Surrogate-model predictions

estimated HSE gives the Si_i-Co_i complex in diamond cubic Si a pairing energy (neutral defects, positive means attraction) of 1.56 eV.
estimated HSE predicts that the Cr_i-Mo_Al complex in corundum (Al2O3) has a pairing energy (neutral defects, positive means attraction) of 1.44 eV.
ML-estimated HSE gives the Mn_i-Vac_In complex in cubic InP (F-43m, #216) a pairing energy (Fermi energy at the valence band edge, positive means attraction) of 1.47 eV.
ML-HSE gives the Sn_C-B_Si complex in 4H-SiC (P63mc, #186) a pairing energy (neutral defects, positive means attraction) of 2.58 eV.